# Values estimated by a neural network for materials that may not exist (not calculations)

With ML-DFT (r2SCAN), we obtain for orthorhombic Ti-Ni-Ir compound Ti₂Ni₅Ir (Immm) a reflectivity at 633 nm of 63.6 %.
With ML-DFT (r2SCAN), we obtain for Mg6FePd5 (Cmmm) a reflectivity at 633 nm of 68.7 %.
Calculations on Y4Fe6Si5 (I4/m) with ML-DFT (r2SCAN) yield a reflectivity at 633 nm of 49.6 %.
Calculations on monoclinic Au-Al compound Au₂Al₅ (C2/c) with ML-DFT (r2SCAN) yield a reflectivity at 633 nm of 62.4 %.